Surrogate-model predictions

Formula	Theory	Remark	Work of separation per unit area [J m-2]
copper cadmium germanium sulfide (010) on magnesium cyanamide (01-12)	ML-r2SCAN+rVV10	-	0.3
P4/mmm TiAl(001) on R-3m Bi2Se3(0001)	ML-r2SCAN+rVV10	this method failed a lab check: work of separation	3.3